Output of a DFT surrogate for possibly hypothetical materials.

[ML-r2SCAN+rVV10] CuK4PtSe4 in P2/c, No. 13: predicted energy gap = 0.1 eV